ML estimates for known or invented materials (not first-principles results):

1. lanthanum palladium germanide (La$_{7}$Pd$_{2}$Ge$_{2}$) [Imm2]: ML-r2SCAN ħω_p 1.6 eV